# Estimates from a network trained on simulations for known or invented materials

ML-r²SCAN+rVV10 run on Ca10Hf3Ti2N10 (P-3m1) finished: predicted band-gap energy = 0.00 eV
ML-r²SCAN+rVV10 run on W2MoSe6 (P63/mcm), neutral Se vacancy, Se-rich finished: energy of formation = 3.14 eV
ML-r2SCAN meta-GGA run on I in the Al matrix (T = 550 K) finished: GB segregation free energy = -1.79 eV
ML-r²SCAN+rVV10 run on YHf3S6 (#141) finished: ω_p = 3.31 eV
ML-RPBE run on Ta4Al4Fe4PdW3 (#1), (001) surface plane finished: adsorption energy of CO calculated with the RPBE functional = -2.01 eV
ML-r2SCAN meta-GGA run on KCaAu2F10 (#4), (10-2) surface plane, from the bulk band edges finished: ionization potential = 8.30 eV
ML-r²SCAN+U run on CaPbO3 (#2) finished: hole effective mass m_p* = 3.8 m₀
ML-r²SCAN with HSE06 band edges run on VN on 6H-SiC(0001) (remark: this method failed a lab check) finished: n-type barrier height = 1.56 eV
ML-r2SCAN meta-GGA run on AgMn4Se8 (#216), Vac_{Ag}^0, Ag-rich finished: energy of formation = 0.93 eV
ML-r²SCAN+U and HSE06 run on Sr2Fe7Ni3W3IO23 (#219) finished: clamped-ion dielectric permittivity ε(∞) = 5.33
ML-r2SCAN meta-GGA run on Rb3OsH7 (#55) finished: effective mass of electrons = 0.90 m₀
an ML model of a dielectric-dependent hybrid+SOC run on PbSnO3/Sr0.5Pb0.5Sn0.5Ti0.5O3 heterojunction, (001) orientation, at the in-plane lattice constant of KNbO3 (remark: this method failed a lab check) finished: valence band offset ΔE_v (positive if lower in the second layer) = -0.22 eV
ML-r2SCAN meta-GGA run on a-Ti0.84Zr0.16O0.35N1.1 (remark: a learned potential made the glass) finished: static relative permittivity = 35.1
ML-r2SCAN meta-GGA run on Ce2Nd2O7 (#63), Vac_{Nd}^0, Nd-rich finished: energy of formation = 12.79 eV
ML-r²SCAN+rVV10 run on cubic YMg(110) grown on cubic Cu(100), coincidence cell 2 (remark: this method failed a lab check) finished: work of separation = 2.80 J m⁻²
ML-r²SCAN with hybrid band edges run on SrO–monolayer MoS2 interface (remark: a learned potential made the glass; this method failed a lab check) finished: conduction band offset (CBO, the insulator relative to the semiconductor) = 2.73 eV